Estimates, from a fitted model

Columns: ML-estimated lattice constant [Å]; ML-estimated temperature of fusion [K]; ML-estimated thermal conductivity k [W/(m K)]
LaPt6Si4 (P-6m2) = 7.93 1800 12.0
hexagonal HfTiSnC (P63/mmc) = 3.225 2300 27.5
trigonal Eu0.8Ba0.2Cd2As2 (P-3m1) = 4.458 1300 1.94
cubic Cs2NaPrCl6 (Fm-3m) = 11.03 1100 0.67
cubic K3MgC2ClO6 (Fd-3m) = 10.35 1100 1.30
cubic Zn0.9In0.1S (F-43m) = 5.794 1700 5.5
tetragonal CuIn0.91Mn0.09Se2 (I-42d) = 5.834 1100 3.36
Ti3.52Ga0.48 (Pm-3n) = 5.908 1600 8.1